{"formula": "film of Fm-3m Au(111) on P63mc BeO(0001)A", "xc": "ML-r2SCAN+rVV10 with HSE06 band edges", "remark": "this method failed a lab check", "barrier height Φ_Bn [eV]": 5.54}